Estimates for ideal, clean interfaces

Calculations on TiC(100)/FeAs$_2$(010) with ML-estimated r2SCAN+rVV10 (remark: this method failed a lab check: work of separation) yield a work of interfacial separation of 1.28 J/m^2.